Machine-learning estimates, not calculations

With estimated HSE06, we obtain for S migration by the vacancy mechanism in SiC (space group P63mc) (4H, on C's site, paired with a vacancy of C, charge -1) a migration barrier of 3.54 eV.